MnNb — ML-estimated Poisson's ratio ν: 0.06
LaAlCo4 — ML-estimated Poisson's ratio ν: 0.35